# Properties predicted by machine learning for known or invented materials

compound & symmetry & system & theory & isotopically pure lattice thermal conductivity [W m-1 K-1] \\
\hline
TaVSiO$_{7}$ & P2$_{1}$3 & T = 300 K & ML-DFT-r2SCAN & 1.58 \\